Surrogate-model predictions

The P–B complex (P_Hf–B_Hf) in m-hafnium oxide was studied in ML-estimated HSE06, where its binding energy of the complex for (B_Hf–P_Hf)^{-4} formed from B_Hf^{-1} + P_Hf^{-3} (positive = bound) equals 0.39 eV.

The C–Li complex (C_i–Li_Ga) in wurtzite gallium nitride [P6_3mc, hexagonal] was studied in surrogate HSE06, where its binding energy of the complex for neutral pair from neutral constituents (positive = bound) equals 4.93 eV.

Within ML-HSE06, Li on Al's site next to interstitial Cl in wurtzite AlN [P63mc] is found to have a binding energy of the complex for neutral pair from neutral constituents (positive = bound) of 4.19 eV.

Within ML-HSE06, the vacancy–Nb complex (V_Mo–Nb_Mo) in 2H-molybdenum disulfide is found to have a binding energy of the complex for (Nb_Mo–V_Mo)^{-2} formed from Nb_Mo^{-1} + V_Mo^{-1} (positive = bound) of -0.25 eV.

Within ML-estimated HSE06, the Y–In complex (Y_Si–In_Si) in sinoite (disilicon dinitride oxide) is found to have a binding energy of the complex for (In_Si–Y_Si)^{-1} formed from In_Si^{-1} + Y_Si^{0} (positive = bound) of 0.28 eV.

The Te–As complex (Te_Si–As_C) in 4H-silicon carbide was studied in surrogate HSE06, where its binding energy of the complex for (As_C–Te_Si)^{+1} formed from As_C^{+1} + Te_Si^{0} (positive = bound) equals 0.29 eV.

Within ML-HSE06, the La–Be complex (La_Ga–Be_Ga) in beta-gallium oxide [C2/m, monoclinic] is found to have a binding energy of the complex for (Be_Ga–La_Ga)^{+1} formed from Be_Ga^{+1} + La_Ga^{0} (positive = bound) of 1.07 eV.

Within ML-predicted HSE06, the Si–Ca complex (Si_Ga–Ca_Ga) in monoclinic IGZO (InGaZnO4) [P2/m, monoclinic] (an ordered alloy) is found to have a binding energy of the complex for Fermi level at the valence band maximum (positive = bound) of 0.19 eV.

The In–Be complex (In_La–Be_Al) in rhombohedral lanthanum aluminate [R-3c, rhombohedral] was studied in ML-estimated HSE06, where its binding energy of the complex for (Be_Al–In_La)^{+1} formed from Be_Al^{+1} + In_La^{0} (positive = bound) equals 0.32 eV.

Within estimated HSE06, an interstitial vanadium atom complexed with a substitutional Ga atom in c-silicon is found to have a binding energy of the complex for Fermi level at the conduction band minimum (positive = bound) of 0.5 eV.

The Li–C complex (Li_i–C_Hf) in monoclinic HZO (HfZrO4) [Pc, monoclinic] (an ordered alloy) was studied in surrogate HSE06, where its binding energy of the complex for (C_Hf–Li_i)^{+3} formed from C_Hf^{+2} + Li_i^{+1} (positive = bound) equals 0.95 eV.

Within ML-predicted HSE06, the In–Be complex (In_Zr–Be_Zr) in monoclinic zirconia [P2_1/c, monoclinic] is found to have a binding energy of the complex for (Be_Zr–In_Zr)^{0} formed from Be_Zr^{+1} + In_Zr^{-1} (positive = bound) of 1.02 eV.

The Sn–C complex (Sn_Zn–C_O) in wurtzite zinc oxide [P6_3mc, hexagonal] was studied in ML-estimated HSE06, where its binding energy of the complex for Fermi level at the conduction band minimum (positive = bound) equals 1.96 eV.

The Na–F complex (Na_i–F_i) in quartz (silica) [P3_221, trigonal] was studied in surrogate HSE06, where its binding energy of the complex for Fermi level in the middle of the gap (positive = bound) equals 1.41 eV.

Within surrogate HSE06, the Te–C complex (Te_Ge–C_Ge) in diamond-cubic germanium is found to have a binding energy of the complex for (C_Ge–Te_Ge)^{0} formed from C_Ge^{0} + Te_Ge^{+2} + 2 e⁻ (positive = bound) of 0.42 eV.

The vacancy–S complex (V_S–S_W) in 2H-tungsten disulfide [P6_3/mmc, hexagonal] was studied in estimated HSE06, where its binding energy of the complex for (S_W–V_S)^{-2} formed from S_W^{-1} + V_S^{-1} (positive = bound) equals 0.65 eV.

The Sr–Ga complex (Sr_Ga–Ga_As) in zinc-blende gallium arsenide was studied in ML-estimated HSE06, where its binding energy of the complex for (Ga_As–Sr_Ga)^{+2} formed from Ga_As^{+1} + Sr_Ga^{+1} (positive = bound) equals 1.06 eV.

The Li–Li complex (Li_Ce–Li_Ce) in ceria (CeO2) [Fm-3m, cubic] was studied in surrogate HSE06, where its binding energy of the complex for (Li_Ce–Li_Ce)^{+1} formed from Li_Ce^{0} + Li_Ce^{+1} (positive = bound) equals 1.39 eV.

The La–B complex (La_B–B_N) in h-boron nitride [P6_3/mmc, hexagonal] was studied in surrogate HSE06, where its binding energy of the complex for (B_N–La_B)^{+4} formed from B_N^{+1} + La_B^{+2} + h⁺ (positive = bound) equals 3.53 eV.

Within ML-HSE06, interstitial Na next to interstitial O in alpha-quartz GeO2 [P3121] is found to have a binding energy of the complex for (Na_i–O_i)^{+2} formed from Na_i^{+1} + O_i^{+1} (positive = bound) of -0.53 eV.

Within estimated HSE06, the Na–I complex (Na_Cd–I_Te) in cubic cadmium telluride is found to have a binding energy of the complex for Fermi level at the conduction band minimum (positive = bound) of 0.62 eV.

Within surrogate HSE06, the Sb–Cd complex (Sb_Al–Cd_Al) in α-alumina [R-3c, rhombohedral] is found to have a binding energy of the complex for Fermi level at the conduction band minimum (positive = bound) of -0.46 eV.

The Na–F complex (Na_i–F_i) in c-indium oxide was studied in surrogate HSE06, where its binding energy of the complex for (F_i–Na_i)^{+1} formed from F_i^{0} + Na_i^{+1} (positive = bound) equals 0.27 eV.